Surrogate-model predictions

baddeleyite-type HfO$_{2}$, tin atom occupying a hafnium lattice site neighboring carbon at an interstitial site
functional: ML-predicted HSE06
remark: shallow levels aren't counted
(2-/4-) defect level above the top of the valence band: 4.9 eV